Calculated results with some random noise added

{"formula": "polar orthorhombic hafnium dioxide", "sg": "Pca2₁", "case": "complex of a N substitutional on O and a Sr substitutional on Hf", "xc": "approximate hybrid DFT (HSE06)", "binding energy E_b ((N_O–Sr_Hf)[1+] from N_O[3+] + Sr_Hf[2-], positive = bound) [eV]": 1.29}
{"formula": "alpha-Al2O3", "sg": "R-3c", "case": "Y on Al's site next to Y on Al's site", "xc": "approximate hybrid DFT (HSE06)", "binding energy E_b (Fermi level at the valence band maximum, positive = bound) [eV]": -0.38}
{"formula": "β-gallia", "sg": "C2/m", "case": "complex of a Si substitutional on Ga and a Ti substitutional on Ga", "xc": "approximate hybrid DFT (HSE06)", "binding energy E_b ((Si_Ga–Ti_Ga)[1+] from Si_Ga[1+] + Ti_Ga[0], positive = bound) [eV]": 0.03}
{"formula": "monoclinic ordered Hf₀.₅Zr₀.₅O₂", "sg": "Pc", "case": "complex of a Ga substitutional on Hf and a Si substitutional on Hf, an ordered alloy", "xc": "approximate hybrid DFT (HSE06)", "remark": "the host may rearrange around Ga_Hf–Si_Hf(+1)", "binding energy E_b ((Ga_Hf–Si_Hf)[1+] from Ga_Hf[0] + Si_Hf[1+], positive = bound) [eV]": 0.47}
{"formula": "cubic SiC (carborundum)", "sg": "F4̄3m", "case": "interstitial Fe (Feᵢ) diffusion, 3C, doubly positive", "xc": "approximate DFT (r2SCAN)", "remark": "At the highest saddle the closed shell isn't the lowest electronic state; If the spin changes on the way, to 4 unpaired electrons, the barrier in r2SCAN could be as low as 2.76 eV; If the spin changes on the way, to 4 unpaired electrons, the barrier in HSE06 could be as low as 2.55 eV; If the spin changes on the way, to 2 unpaired electrons, the barrier in r2SCAN in the smaller cell could be as low as 2.86 eV", "barrier to long-range migration in three dimensions [eV]": 3.77}
{"formula": "HfSiO4", "sg": "I41/amd", "case": "B on Si's site next to a vacancy of O", "xc": "approximate hybrid DFT (HSE06)", "binding energy E_b ((B_Si–Vac_O)[1-] from B_Si[1-] + Vac_O[0], positive = bound) [eV]": -1.02}
{"formula": "low quartz (silicon dioxide)", "case": "complex of a C substitutional on O and a Hf substitutional on Si", "xc": "approximate hybrid DFT (HSE06)", "remark": "C_O–Hf_Si(-1) has rearranged away from the named sites; C_O–Hf_Si(-2) has rearranged away from the named sites", "(2-/1-) double acceptor level above the valence band [eV]": 4.65}
{"formula": "GaN (gallium(III) nitride)", "case": "complex of a B substitutional on Ga and a Ca substitutional on Ga", "xc": "approximate hybrid DFT (HSE06)", "(1-/0) acceptor level below the conduction band [eV]": 2.36}
{"formula": "cubic Y2O3", "sg": "Ia-3", "case": "Ca on Y's site next to Zr on Y's site", "xc": "approximate hybrid DFT (HSE06)", "binding energy E_b (Fermi level in the middle of the gap, positive = bound) [eV]": 0.51}
{"formula": "hexagonal MoS₂ (molybdenum(IV) sulfide)", "sg": "P6₃/mmc", "case": "interstitial Ga (Gaᵢ) diffusion, bulk 2H, singly positive", "xc": "approximate hybrid DFT (HSE06)", "remark": "r2SCAN's barrier changed by -0.12 eV from the smaller supercell to the larger, so it may not be converged in the cell's size", "migration barrier within the (0 0 1) plane [eV]": 1.07}
{"formula": "tetragonal ZrO₂ (zirconium oxide)", "sg": "P4₂/nmc", "case": "interstitial Li (Liᵢ) diffusion, tetragonal, singly positive", "xc": "approximate DFT (r2SCAN)", "remark": "The r2SCAN search in the smaller supercell gave a path whose top lies 1.9 eV above this path's highest saddle in that same cell; r2SCAN's barrier changed by +1.64 eV from the smaller supercell to the larger, so it may not be converged in the cell's size; With this defect the whole of the smaller supercell can distort from the tetragonal structure, and fall in r2SCAN by 0.6 eV", "barrier to long-range migration in three dimensions [eV]": 2.66}
{"formula": "AlAs (aluminium arsenide)", "case": "complex of a Te substitutional on As and a Te substitutional on As", "xc": "approximate hybrid DFT (HSE06)", "remark": "the host may rearrange around Te_As–Te_As(0)", "binding energy E_b ((Te_As–Te_As)[0] from Te_As[1+] + Te_As[1+] + 2 e⁻, positive = bound) [eV]": -0.11}
{"formula": "CaF2", "sg": "Fm-3m", "case": "Y on Ca's site next to interstitial F", "xc": "approximate hybrid DFT (HSE06)", "remark": "the host may rearrange around Y_Ca–F_i(-1); the host may rearrange around Y_Ca–F_i(-2)", "(2-/1-) double acceptor level above the valence band [eV]": 9.32}
{"formula": "Si (elemental silicon)", "case": "interstitial F (Fᵢ) diffusion, singly positive", "xc": "approximate DFT (r2SCAN)", "remark": "At the lowest form or the saddle a carrier is only weakly bound, and spreads over much of the supercell", "barrier to long-range migration in three dimensions [eV]": 1.82}
{"formula": "orthorhombic Si₂N₂O (disilicon dinitride oxide)", "sg": "Cmc2₁", "case": "complex of an Al substitutional on Si and an Al substitutional on Si", "xc": "approximate hybrid DFT (HSE06)", "binding energy E_b ((Al_Si–Al_Si)[1-] from Al_Si[1-] + Al_Si[0], positive = bound) [eV]": 0.43}
{"formula": "2H-tungsten(IV) selenide", "sg": "P6₃/mmc", "case": "complex of a Re substitutional on W and the H interstitial", "xc": "approximate hybrid DFT (HSE06)", "remark": "the donor level of Re_W is probably too deep", "binding energy E_b ((Re_W–Hᵢ)[2+] from Re_W[1+] + Hᵢ[1+], positive = bound) [eV]": -0.13}
{"formula": "hexagonal lanthanum(III) oxide", "case": "complex of a Hf substitutional on La and a Si substitutional on La", "xc": "approximate hybrid DFT (HSE06)", "remark": "the host may rearrange around Hf_La–Si_La(0)", "(0/2+) transition level below the conduction band [eV]": 0.58}
{"formula": "MgO (magnesia)", "case": "complex of a Ti substitutional on Mg and the H interstitial", "xc": "approximate hybrid DFT (HSE06)", "binding energy E_b ((Ti_Mg–Hᵢ)[1+] from Ti_Mg[0] + Hᵢ[1+], positive = bound) [eV]": 0.93}
{"formula": "h-BN", "sg": "P63/mmc", "case": "C on N's site next to interstitial H", "xc": "approximate hybrid DFT (HSE06)", "remark": "C_N–H_i(-2) is lower with its parts further apart", "binding energy E_b ((C_N–Hᵢ)[2-] from C_N[1-] + Hᵢ[1-], positive = bound) [eV]": -1.02}
{"formula": "anatase titania", "case": "complex of a Mg substitutional on Ti and an O vacancy defect", "xc": "approximate hybrid DFT (HSE06)", "remark": "Mg_Ti–v_O(+2) is lower with its parts further apart; the host may rearrange around Mg_Ti–v_O(+2)", "binding energy E_b ((Mg_Ti–Vac_O)[2+] from Mg_Ti[0] + Vac_O[2+], positive = bound) [eV]": 0.35}